Output of a DFT surrogate for possibly hypothetical materials:

At the ML-hybrid DFT (HSE06) level, a Pb(F) center in tetragonal F7 K3 Zn2 (space group I4/mmm) (remark: further charges may be stable) shows a donor level (0/+1) above Ev of 3.42 eV.
At the ML-DFT (r2SCAN) level, MgAlFeBi7S14 (space group P63) shows a predicted VBM–CBM gap of 0.72 eV.
At the ML-r²SCAN with HSE06 band edges level, Pt2Ga3/InGaAs2 (110) (remark: this method failed a lab check) shows an Ec − EF at the interface of 0.03 eV.
According to ML-DFT (r2SCAN), orthorhombic B1 Br1 Pd4 (space group Cmc21) has a plasma frequency ωp of 2.87 eV.
According to ML-RPBE, a (100)-oriented orthorhombic Ba2 Ga1 Ni2 P1 surface (space group Cmc21) has a N adsorption energy (RPBE) of 0.19 eV.
At the ML-DFT (r2SCAN) level, monoclinic Al16 In1 Rh4 Sb3 W10 (space group Pm) shows a heat of formation of -0.27 eV per atom.
According to ML-hybrid DFT (HSE06), monoclinic Au1 Br1 Cl1 I1 (space group C2/m) has a predicted VBM–CBM gap of 1.18 eV.
At the ML-DFT (r2SCAN) level, tetragonal B6 In5 Ru1 Zr6 (space group I4/mmm) shows a predicted VBM–CBM gap of 0.00 eV.